Surrogate-model predictions

1. wurtzite GaN [P63mc], Co atom at an interstitial site paired with an extra, interstitial Ga atom: ML-predicted HSE06 association energy for Co_i(+1) + Ga_i(+1) + e⁻ → Co_i–Ga_i(+1) 0.46 eV
2. bulk 2H-WS2, complex of a single Na atom replacing W and one Nb atom in place of a host W atom at nearest-neighbour separation: ML-HSE06 (remark: shallow levels aren't counted) depth of the 0/-1 level below the CBM 1.45 eV
3. TiO2 [I41/amd], F(i) [+1], anatase: ML-predicted r2SCAN migration barrier 1.63 eV
4. α-Al2O3, Ta at an Al site paired with a Zn atom occupying an Al site: ML-predicted HSE06 binding energy (positive if they attract) (Fermi level at the valence band's top) -0.33 eV
5. 4H-SiC, Ag_C-Cr_i complex: estimated HSE06 (remark: shallow levels aren't counted) transition level above valence band (+1/0) 1.15 eV
6. baddeleyite-type HfO2, Mg on Hf's site next to Ni on Hf's site: surrogate HSE06 energy lowering upon pairing, Mg_Hf(0) + Ni_Hf(-1) → Mg_Hf–Ni_Hf(-1) 1.12 eV
7. β-Ga2O3, N occupying one O site adjacent to the F_i defect: ML-estimated HSE06 energy lowering upon pairing, N_O(+1) + F_i(-1) → N_O–F_i(0) 1.11 eV
8. bulk hexagonal BN, Ca on B's site next to Si on B's site: ML-estimated HSE06 (remark: shallow levels aren't counted) thermodynamic +2/+1 level above the valence band 0.44 eV
9. Si [Fd-3m], N_Si bound to a nearest-neighbour Si vacancy in charge state +1, diamond-cubic: ML-r2SCAN hopping barrier for long-range diffusion 2.81 eV
10. InGaZnO4 [P2/m], Li_In substitution next to sulfur at an oxygen site, an ordered alloy: surrogate HSE06 (remark: shallow levels aren't counted) +4/+2 level, VBM-referenced 0.86 eV
11. m-ZrO2, 1NN complex of substitutional C on the Zr site with the H_i defect: ML-HSE06 (remark: shallow levels aren't counted) ε(+1/-1) above the valence band maximum 3.28 eV
12. wurtzite AlN, single Sc atom replacing Al in the first coordination shell of Se substituting for N: ML-predicted HSE06 binding energy for E_F pinned at the valence band's top 0.5 eV
13. bulk 2H-MoS2, nearest-neighbour pair of a single Zr atom replacing Mo and N occupying one S site: ML-HSE06 binding energy (positive if they attract) (Fermi level at mid-gap) -0.25 eV
14. alpha-quartz SiO2, pair made of a vanadium interstitial and nitrogen incorporated on the oxygen sublattice: estimated HSE06 binding energy (positive if they attract) (N_O(-1) + vanadium_i(-1) → N_O–vanadium_i(-2)) -0.3 eV
15. HfZrO4 [Pc], nearest-neighbour configuration of Ca substituting for Hf and Ag on the Hf sublattice, an ordered alloy: surrogate HSE06 binding energy with the Fermi level at the conduction band's bottom -0.73 eV
16. C [Fd-3m], -1 state of La(C) diffusing via V(C), diamond-cubic: ML-predicted r2SCAN kinetic barrier to long-range diffusion 9.62 eV